At the ML-DFT (r2SCAN) level, IrFe2Mo (P4/mmm) shows a largest sphere-integrated spin magnetic moment of 2.54 Bohr magnetons.
According to ML-DFT (r2SCAN), RuZn4Ca2Ge3 (P-4m2) has a largest sphere-integrated spin magnetic moment of 0.65 Bohr magnetons.
According to ML-DFT (r2SCAN), AlNi4Ti3 (Pmma) has a largest sphere-integrated spin magnetic moment of 0.50 Bohr magnetons.
According to ML-r2SCAN+U, WNi3O6 (R-3) has a largest sphere-integrated spin magnetic moment of 1.66 Bohr magnetons.
At the ML-DFT (r2SCAN) level, MnCoRhZn (F-43m) shows a largest sphere-integrated spin magnetic moment of 3.48 Bohr magnetons.
According to ML-r2SCAN+U, CuMgTi2O6 (P-1) has a largest sphere-integrated spin magnetic moment of 0.69 Bohr magnetons.
At the ML-DFT (r2SCAN) level, W3RuSr6N11 (P222) shows a largest sphere-integrated spin magnetic moment of 0.71 Bohr magnetons.
At the ML-r2SCAN+rVV10 level, Co2V4Te9S3 (Cmme) shows a largest sphere-integrated spin magnetic moment of 1.34 Bohr magnetons.
At the ML-DFT (r2SCAN) level, V2Fe4GeSn (P4/mmm) shows a largest sphere-integrated spin magnetic moment of 2.22 Bohr magnetons.
At the ML-DFT (r2SCAN) level, Co8InZnZr5Mg5 (Cmm2) shows a largest sphere-integrated spin magnetic moment of 1.43 Bohr magnetons.
According to ML-r2SCAN+U+rVV10, MnTlIF2 (P2_1/m) has a largest sphere-integrated spin magnetic moment of 4.21 Bohr magnetons.
At the ML-DFT (r2SCAN) level, CeMn4Tl8 (I4/mmm) shows a largest sphere-integrated spin magnetic moment of 4.15 Bohr magnetons.
According to ML-r2SCAN+U, CoNiAgF6 (P-31c) has a largest sphere-integrated spin magnetic moment of 2.45 Bohr magnetons.
According to ML-DFT (r2SCAN), Mg14CrPd (P-6m2) has a largest sphere-integrated spin magnetic moment of 4.02 Bohr magnetons.
According to ML-DFT (r2SCAN), WNiCu (Pm-3n) has a largest sphere-integrated spin magnetic moment of 0.30 Bohr magnetons.
At the ML-DFT (r2SCAN) level, Zr2Rh4MnTi (Pma2) shows a largest sphere-integrated spin magnetic moment of 4.03 Bohr magnetons.
At the ML-DFT (r2SCAN) level, Mn14V5Co28Pd27 (Ama2) shows a largest sphere-integrated spin magnetic moment of 3.75 Bohr magnetons.
At the ML-r2SCAN+U level, Cu2PuO2(CrO4)2 (C2/m) shows a largest sphere-integrated spin magnetic moment of 2.04 Bohr magnetons.
According to ML-r2SCAN+U, MgFe2C4O12 (P-1) has a largest sphere-integrated spin magnetic moment of 4.03 Bohr magnetons.
At the ML-r2SCAN+U level, Cr2PbBa2O6 (I4/mmm) shows a largest sphere-integrated spin magnetic moment of 2.34 Bohr magnetons.
According to ML-DFT (r2SCAN), IrCo3Ti2 (C2/m) has a largest sphere-integrated spin magnetic moment of 1.54 Bohr magnetons.
According to ML-DFT (r2SCAN), CuPd6V (P4/mmm) has a largest sphere-integrated spin magnetic moment of 1.46 Bohr magnetons.
According to ML-DFT (r2SCAN), TaRuSc4 (P4/mmm) has a largest sphere-integrated spin magnetic moment of 0.44 Bohr magnetons.
At the ML-DFT (r2SCAN) level, Mn6RuN5 (Cmcm) shows a largest sphere-integrated spin magnetic moment of 3.40 Bohr magnetons.